At the ML-r2SCAN, from the Fermi surface level, MgCu₄N₂ [P4₂/mnm] shows a direction-averaged plasma frequency of 2.76 eV.

According to ML-r2SCAN meta-GGA, FeIrPt₂ [P1̄] has an intraband plasma frequency of 4.08 eV.

According to ML-r2SCAN, from the Fermi surface, Sn5Ge4 [C2/m] has a direction-averaged plasma frequency of 3.46 eV.

According to ML-r2SCAN meta-GGA, ZnZr7 [Fm-3m] has an intraband plasma frequency of 4.10 eV.